Ca3Au4Ga7 (Immm) | ML-r²SCAN | predicted band gap 0.00 eV
ordered MnSi0.25Ge1.75P7Ru10 (P4/mmm) | ML-r²SCAN | predicted band gap 0.00 eV